Sr₀.₅Ba₀.₅TiO₃/KSb₀.₅Ta₀.₅O₃, strained to BaHf₀.₇₅Ti₀.₂₅O₃ (001) by an ML model of a dielectric-dependent hybrid+SOC (remark: this method failed a lab check) -> hole barrier from the first layer into the second 0.7 eV
monoclinic La₂O₂(O₂) (C2/m, no. 12), Rh(O) center by ML-HSE06 (remark: further charges may be stable) -> transition level above valence band (0/-1) 3.2 eV
orthorhombic Al₄CO₄ (Cmc2₁, no. 36), substitutional vanadium on the aluminum site, growth conditions giving the lowest defect formation energy by ML-r²SCAN with HSE06 band edges (remark: further charges may be stable) -> formation energy with Fermi level in mid gap 3.1 eV
triclinic C₄H₂Cl₂O₃ (P-1, no. 2) by ML-r²SCAN+rVV10 -> hole mass 6 m_e
a-Fe₀.₄₁B₀.₃W₀.₂₁Al₀.₀₈ by ML-r2SCAN (remark: a learned potential made the glass; the modulus is about 15% above a fully relaxed glass's) -> Young's modulus 210 GPa
monoclinic NaTbCl₄ (P2/c, no. 13), (010) face by ML-r²SCAN+rVV10 (remark: 4f levels left out) -> ionization energy 7.8 eV
CaTi2O5 (Pbam), interstitial H by ML-DD-RSH-CAM (remark: further charges may be stable) -> transition level above valence band (+1/0) 4.4 eV
triclinic UMoH₄S₄O₄ (P-1, no. 2), T/K = 300 by ML-r2SCAN -> isotopically pure lattice thermal conductivity 2.1 W/(m K)
monoclinic BiGa₅Ge₂Te₄ (C2/m, no. 12) by ML-HSE06 -> estimated band gap 0.6 eV
calcium(111) coating on thortveitite-type scandium disilicate (110) by ML-r²SCAN+rVV10 with HSE06 band edges -> electron barrier 1.0 eV
germanium/Ga₀.₆₈₇₅In₀.₃₁₂₅P, strained to GaAs (110) by ML-HSE06+SOC (remark: this method failed a lab check) -> hole barrier from the first layer into the second 1.0 eV
a-HfO₂ with a crystalline AgTiN₂ overlayer by ML-r2SCAN (remark: a learned potential made the glass) -> unrelaxed work of separation 2.1 J/m²
β-Al0.5In0.25Ga1.25O3/β-Al0.75Ga1.25O3 on β-Al0.5Ga1.5O3(−201) by an ML model of a dielectric-dependent hybrid+SOC (remark: this method failed a lab check) -> electron barrier from the first layer into the second 0.3 eV
orthorhombic BaYAu₃ (Cmcm, no. 63), (131) face by ML-RPBE -> adsorption energy of N by RPBE -0.1 eV
Zn2MoO5 (C2/c) by ML-PBEsol+U (remark: without LO-TO splitting) -> top optical phonon 876 cm-1
amorphous Ge49Se32Ba19 by ML-r²SCAN+rVV10 (remark: a learned potential made the glass) -> Young's modulus 38 GPa